Estimates for ideal, clean interfaces

Formula	Method	W_sep [J m⁻²]
SnSe (100) (Pnma) with a CuI (110) (F-43m) overlayer	ML-estimated r2SCAN+rVV10	0.22
Cu3Ge (001) (Pmmn) with a Co2B (101) (I4/mcm) overlayer	ML-estimated r2SCAN+rVV10	3.16